Learned estimates of DFT results (not calculations).

When InBrCl in C2/m is calculated with ML-r²SCAN+rVV10, the atomisation energy per atom including spin-orbit effects is 2.75 eV per atom.

We ran ML-r²SCAN+rVV10 on In2Te2Se in Cc and found that its atomisation energy per atom including spin-orbit effects is 2.90 eV per atom.

When Pt2MoPd in P4/mmm is calculated with ML-DFT-r2SCAN, the atomisation energy per atom including spin-orbit effects is 5.26 eV per atom.

When FeSnTe in P-3m1 is calculated with ML-r²SCAN+rVV10, the atomisation energy per atom including spin-orbit effects is 3.41 eV per atom.

When SnGa2Ce5 in I4/mcm is calculated with ML-DFT-r2SCAN, the atomisation energy per atom including spin-orbit effects is 4.05 eV per atom.

We ran ML-DFT-r2SCAN on CoPt2Ir3 in P21/m and found that its atomisation energy per atom including spin-orbit effects is 5.69 eV per atom.

We ran ML-DFT-r2SCAN on La3Sc6Fe8Ge6Au4 in P-1 and found that its atomisation energy per atom including spin-orbit effects is 4.60 eV per atom.

We ran ML-DFT-r2SCAN on Hf3V8Ir in R3m and found that its atomisation energy per atom including spin-orbit effects is 5.28 eV per atom.

When In2AuLi in Fm-3m is calculated with ML-r²SCAN+rVV10, the atomisation energy per atom including spin-orbit effects is 2.95 eV per atom.

We ran ML-DFT-r2SCAN on NiCu21Ga6Zn7V in Pm and found that its atomisation energy per atom including spin-orbit effects is 3.36 eV per atom.

We ran ML-r²SCAN+rVV10 on Pt5Ba12Si in C2/m and found that its atomisation energy per atom including spin-orbit effects is 3.86 eV per atom.

We ran ML-r²SCAN+rVV10 on Pd3Ni2Bi in C2/m and found that its atomisation energy per atom including spin-orbit effects is 4.09 eV per atom.

When PtNiCa in P-6m2 is calculated with ML-DFT-r2SCAN, the atomisation energy per atom including spin-orbit effects is 4.51 eV per atom.

We ran ML-DFT-r2SCAN on AlBaSi5O2N7 in P1 and found that its atomisation energy per atom including spin-orbit effects is 6.09 eV per atom.

When MgIn3Ir2Pd2 in Cm is calculated with ML-DFT-r2SCAN, the atomisation energy per atom including spin-orbit effects is 4.10 eV per atom.

We ran ML-r²SCAN+rVV10 on AgTa3S13Br6 in C2/c and found that its atomisation energy per atom including spin-orbit effects is 3.98 eV per atom.